Calculated results with some random noise added

compound & symmetry & case & method & remark & result \\
\hline
InGaZnO4 & P2/m & interstitial H next to substitutional W on the In site, an ordered alloy & approximate HSE06 & - & binding energy (positive if they attract) (W_In(+1) + H_i(+1) → W_In–H_i(+2)) -0.2 eV \\
h-BN & - & nearest-neighbour configuration of substitutional C on the B site and a vacant B site & approximate HSE06 & v_B can rearrange into a lower defect & binding energy with pair and constituents neutral 3.47 eV \\
4H-SiC & P63mc & nearest-neighbour configuration of Mg occupying one Si site and Be substituting for Si & approximate HSE06 & - & energy released by the reaction Be_Si(-2) + Mg_Si(-1) → Be_Si–Mg_Si(-3) -0.88 eV \\
monoclinic Ga2O3 & - & F on O's site next to F on O's site & approximate HSE06 & - & pair binding energy for a Fermi level at the host's own trapped hole's level -0.61 eV \\